K4InF7 (space group P-1, No. 2); ML-r2SCAN shifted to the HSE06 gap; estimated offset of the absorption onset above the band gap 0.311 eV
NiB2C2 (space group Pna21); ML-r2SCAN shifted to the HSE06 gap; estimated offset of the absorption onset above the band gap 0.285 eV
Rb6AsPS6 (space group P213); ML-r2SCAN shifted to the HSE06 gap; estimated offset of the absorption onset above the band gap 0.043 eV
Na9GaS6 (space group P1, No. 1); ML-r2SCAN shifted to the HSE06 gap; estimated offset of the absorption onset above the band gap 0.058 eV
ZnCoSe3O8 (space group C2, No. 5); ML-r2SCAN+U shifted to the HSE06 gap; estimated offset of the absorption onset above the band gap 0.115 eV
CuMn3Cl8 (space group R-3m, No. 166); ML-r2SCAN+U+rVV10 shifted to the HSE06 gap; estimated offset of the absorption onset above the band gap 0.153 eV
BaTl2F8 (space group I422, No. 97); ML-r2SCAN shifted to the HSE06 gap; estimated offset of the absorption onset above the band gap 0.351 eV
CsPuSnSe3 (space group P2_1/m, No. 11); ML-r2SCAN+rVV10 shifted to the HSE06 gap; estimated offset of the absorption onset above the band gap 0.175 eV
Tl2In3IBr4 (space group I-4, No. 82); ML-r2SCAN+rVV10 shifted to the HSE06 gap; estimated offset of the absorption onset above the band gap 0.107 eV
AgScMo2O8 (space group P-3m1, No. 164); ML-r2SCAN shifted to the HSE06 gap; estimated offset of the absorption onset above the band gap 0.099 eV
FrRb2Br3 (space group P-3m1, No. 164); ML-r2SCAN+rVV10 shifted to the HSE06 gap; estimated offset of the absorption onset above the band gap 0.042 eV
Ra2LuNbO6 (space group Fm-3m, No. 225); ML-r2SCAN shifted to the HSE06 gap; estimated offset of the absorption onset above the band gap 0.130 eV
La20Se6S9O20 (space group P42_12, No. 90); ML-r2SCAN shifted to the HSE06 gap; estimated offset of the absorption onset above the band gap 0.308 eV
LiCuHfS3 (space group P2_1/m, No. 11); ML-r2SCAN shifted to the HSE06 gap; estimated offset of the absorption onset above the band gap 0.561 eV
LiB4N5 (space group P21/c); ML-r2SCAN shifted to the HSE06 gap; estimated offset of the absorption onset above the band gap 0.217 eV
HfZrRuPtSb2 (space group Pmm2, No. 25); ML-r2SCAN shifted to the HSE06 gap; estimated offset of the absorption onset above the band gap 0.643 eV
HfSnGe8H24N2Cl6 (space group Cmc2_1, No. 36); ML-r2SCAN+rVV10 shifted to the HSE06 gap; estimated offset of the absorption onset above the band gap 0.106 eV
SrCaGa4O8 (space group P-31m); ML-r2SCAN shifted to the HSE06 gap; estimated offset of the absorption onset above the band gap 0.037 eV
Ba2HgO3 (space group P-3m1, No. 164); ML-r2SCAN shifted to the HSE06 gap; estimated offset of the absorption onset above the band gap 0.307 eV
Tl2CdMnCl6 (space group P-1); ML-r2SCAN+U shifted to the HSE06 gap; estimated offset of the absorption onset above the band gap 0.529 eV
Ca2Ge3O8 (space group C2/m, No. 12); ML-r2SCAN shifted to the HSE06 gap; estimated offset of the absorption onset above the band gap 0.507 eV
Bi2CaTe4 (space group Fd-3m); ML-r2SCAN+rVV10 shifted to the HSE06 gap; estimated offset of the absorption onset above the band gap 0.297 eV
Rb2Pb2Si2O7 (space group P-3m1, No. 164); ML-r2SCAN shifted to the HSE06 gap; estimated offset of the absorption onset above the band gap 0.172 eV
LiTa3Cl8 (space group Cmce, No. 64); ML-r2SCAN shifted to the HSE06 gap; estimated offset of the absorption onset above the band gap 0.047 eV